Surrogate-model predictions

Calculations on Pm-3m TiRu(100) on Fm-3m TaN(100) with estimated r2SCAN+rVV10 yield a work of separation (WoS) of 4.88 J m-2. With estimated r2SCAN+rVV10, we obtain for R-3c FeBO3(10-11) on I4/mmm Na2HgO2(001) a work of separation (WoS) of 0.88 J m-2. Calculations on orthorhombic Pd3S(001) deposited on chalcopyrite CaGeN2(100) with estimated r2SCAN+rVV10 (remark: this method failed a lab check: work of separation) yield a work of separation (WoS) of 2.22 J m-2. With estimated r2SCAN+rVV10, we obtain for δ-Ni2Si(100) deposited on monoclinic YNbO4(010) (remark: this method failed a lab check: work of separation) a work of separation (WoS) of 1.3 J m-2. Calculations on monoclinic ScNbO4(010) deposited on tetragonal AgYTe2(001) with estimated r2SCAN+rVV10 yield a work of separation (WoS) of 0.77 J m-2. With estimated r2SCAN+rVV10, we obtain for tetragonal Cr5B3(101) deposited on hexagonal Mg(0001) a work of separation (WoS) of 2.94 J m-2. Calculations on orthorhombic ScGe2(021) deposited on cubic AlP(110) with estimated r2SCAN+rVV10 (remark: this method failed a lab check: work of separation) yield a work of separation (WoS) of 1.41 J m-2. With estimated r2SCAN+rVV10, we obtain for bcc Ta(110) deposited on trigonal CaMg2As2(0001) (remark: this method failed a lab check: work of separation) a work of separation (WoS) of 1.62 J m-2. Calculations on bcc V(100) deposited on hexagonal BaAg5(10-10) with estimated r2SCAN+rVV10 yield a work of separation (WoS) of 2.52 J m-2. With estimated r2SCAN+rVV10, we obtain for hexagonal WC(10-10) deposited on cubic TlBr(110) (remark: this method failed a lab check: work of separation) a work of separation (WoS) of 0.57 J m-2. With estimated r2SCAN+rVV10, we obtain for P63/mmc Ti3AlC2(0001) on C2/c Ta6S(100) a work of separation (WoS) of 3.92 J m-2. With estimated r2SCAN+rVV10, we obtain for Fm-3m Cu(110) on P-3m1 Er2O2Se(01-11) (remark: this method failed a lab check: work of separation) a work of separation (WoS) of 1.27 J m-2.